A fitted model's guesses (not first-principles results):

ML-r2SCAN run on ScTaNbO2N3 (space group Cmc21) finished: electron effective mass = 0.92 m0
ML-r2SCAN run on GaHg₂AgTe₄ (space group I4̄2m, No. 121) finished: electron effective mass = 0.050 m0
ML-r2SCAN+rVV10 run on NpAc₂Cs₃S₆ (space group C2/m, No. 12) finished: electron effective mass = 0.57 m0
ML-r2SCAN, over all directions run on C₁₃H₉ClO₂ (space group P1̄, No. 2) finished: electron effective mass = 6.7 m0
ML-r2SCAN+rVV10 run on RbGa3Br8 (space group C2/m) finished: electron effective mass = 1.26 m0
ML-r2SCAN+rVV10 run on Nb₂Ga₃Sb₃WO₁₅ (space group C2/c, No. 15) finished: electron effective mass = 3.2 m0
ML-r2SCAN+rVV10 run on C4H8BCsO4 (space group C2/c) finished: electron effective mass = 1.73 m0
ML-r2SCAN run on NpSrTe₂S₂ (space group F4̄3m, No. 216) finished: electron effective mass = 3.1 m0
ML-r2SCAN run on K₃ScAs₂O₈ (space group Pccm, No. 49) finished: electron effective mass = 0.59 m0
ML-r2SCAN run on AlAg₂GaO₄ (space group I4̄, No. 82) finished: electron effective mass = 0.32 m0
ML-r2SCAN run on Sr2Zn2O2PoS (space group P3m1) finished: electron effective mass = 0.206 m0
ML-r2SCAN run on Sr2GeSb2 (space group P21/c) finished: electron effective mass = 0.49 m0